orthorhombic RuPd7Co14In7Ti2 (Immm) by ML-DFT-r2SCAN => plasma frequency 3.02 eV
Th6Np6As2Se5S5 (R-3m) by ML-r2SCAN+rVV10 => plasma frequency 2.52 eV
Sr2GeIrS6 (Pbca) by ML-DFT-r2SCAN => plasma frequency 1.03 eV
orthorhombic CuPtEu2 (Amm2) by ML-DFT-r2SCAN => plasma frequency 3.20 eV
tetragonal RuPdFe6Hf8 (P4/mmm) by ML-DFT-r2SCAN => plasma energy in r2SCAN 3.27 eV
monoclinic RuZrHf3 (C2/m) by ML-DFT-r2SCAN => plasma frequency 3.22 eV
tetragonal AuZrCa2N (P4/mmm) by ML-DFT-r2SCAN => plasma frequency 3.47 eV
La2Y2TiSb5 (Pmma) by ML-r2SCAN+rVV10 => plasma frequency 2.15 eV
rhombohedral Si2Pt3Ag3 (R32) by ML-DFT-r2SCAN => plasma frequency 3.98 eV
trigonal Zr2Cu3NiHf2 (P3m1) by ML-DFT-r2SCAN => plasma frequency 2.77 eV
tetragonal NbPdC2 (P4/mmm) by ML-r2SCAN, from the Fermi surface => mean plasma frequency 6.18 eV
rhombohedral CaMg2Sb4Sn (R-3m) by ML-DFT-r2SCAN => plasma frequency 3.86 eV
hexagonal InBeHf4C2 (P-6m2) by ML-DFT-r2SCAN => plasma frequency 3.96 eV
Eu3Ga14Ge6C2 (Cmmm) by ML-DFT-r2SCAN => plasma frequency 1.79 eV
monoclinic Rh3NiCoV3 (P2/m) by ML-DFT-r2SCAN => plasma frequency 3.07 eV
monoclinic CdRh2Y8 (C2/m) by ML-DFT-r2SCAN => plasma frequency 1.90 eV
orthorhombic Al5Rh2Sr (Cmcm) by ML-DFT-r2SCAN => plasma frequency 3.85 eV
Sc8AlIn3Au20 (R-3m) by ML-DFT-r2SCAN => plasma frequency 3.32 eV
triclinic Cu5SeS4 (P-1) by ML-r2SCAN+rVV10 => plasma frequency 2.83 eV
Sr2PrCu5Si2Ru (Amm2) by ML-DFT-r2SCAN => plasma frequency 3.05 eV
orthorhombic Sn6PdBa2 (Amm2) by ML-DFT-r2SCAN => plasma frequency 3.86 eV
ZrAgCd (P63/mmc) by ML-DFT-r2SCAN => plasma frequency 4.53 eV
hexagonal BeRhZr (P6/mmm) by ML-DFT-r2SCAN => plasma frequency 5.10 eV
tetragonal RhCoY2C (P4/mmm) by ML-DFT-r2SCAN => plasma energy in r2SCAN 3.20 eV